Estimates, from a fitted model

For each compound: ML-estimated point of fusion [K]; ML-estimated bulk modulus [GPa]; ML-estimated Debye temperature θ_D [kelvins]; ML-estimated thermal conductivity [W/(m K)]
Bi2 Ca2 O15 V4 1379 85 358 1.9
Rb3PrI6 882 10.5 104 0.47
F4 Se1 250 10.8 184 1.3
Cl6 Fe1 Re1 640 16.2 175 1.3
K0.52Na0.48Cl 941 21.3 267 3.7
Sb2 Sn1 711 43.7 200 14
Al3 Ni5 1554 167 465 30
Cl3 O4 Rb1 Ta1 V1 888 20.3 200 1.2